Estimates for ideal, clean interfaces

1. Co2MnGe(110) (Fm-3m)/Mo3Te4(01-12) (R-3) interface: surrogate r2SCAN+rVV10 interface separation energy 1.62 J/m2
2. Ti9Se2(100) (Pbam)/Nb(110) (Im-3m) interface: surrogate r2SCAN+rVV10 interface separation energy 3.93 J/m2
3. YPd3(100) (Pm-3m)/CuInSe2(101) (I-42d) interface: surrogate r2SCAN+rVV10 (remark: this method failed a lab check: work of separation) interface separation energy 1.96 J/m2
4. Fe4N(111) (Pm-3m)/LaCd(100) (Pm-3m) interface: surrogate r2SCAN+rVV10 interface separation energy 2.89 J/m2